These calculated values have been blurred a little, so none is exact.

Note that the approximate r2SCAN+rVV10 ideal work of separation for orthorhombic BiTaO4(100) with an orthorhombic Nb2C(100) overlayer (remark: this method failed a lab check: work of separation) is about 3.12 J/m².
Method: approximate r2SCAN+rVV10; property: unrelaxed work of separation W_sep; structure: the 1T-TaS2/1L-α-In2Se3 (tetrahedral In down) contact; value: about 0.1 J/m².
For hexagonal SrAgP(10-10) contacted by monoclinic Pt6Si5(001) (remark: this method failed a lab check: a barrier's change between two metals on one substrate), the approximate r2SCAN+rVV10 with HSE06 band edges n-type SBH is 1.2 eV.
Question: For migration of the B(Si)–v(Si) pair in silicon (Si) (q = -1, unpaired electrons: 2), what is the highest saddle-point energy for solute jumps in approximate r2SCAN? Answer: 1.8 eV.
With exchange and correlation described by approximate r2SCAN+rVV10, the ideal work of separation for Fm-3m CeO2(111) on P63mc GaN(0001)A is about 1.74 J/m².
Method: approximate r2SCAN; property: impurity segregation energy (interface minus bulk Si0.5Ge0.5); structure: an interstitial bromine impurity at the film-substrate interface of Si0.5Ge0.5 on Si(110) (1.19×10¹⁴ per cm²) (remark: another sort of site lies lower; the alloy is an ordered stand-in); value: 0.08 eV.
If approximate HSE06 is used for Ca diffusing interstitially in wurtzite beryllium oxide (q = +2) (remark: r2SCAN's barrier changed by +0.30 eV from the smaller supercell to the larger, so it may not be converged in the cell's size), the resulting migration barrier in the (0 0 1) plane is about 1.89 eV.
[approximate HSE06] The pair binding energy (Fermi level in the middle of the gap, > 0 is attractive) for the complex formed by a missing P atom and Si replacing In in indium phosphide (InP) is -0.73 eV.
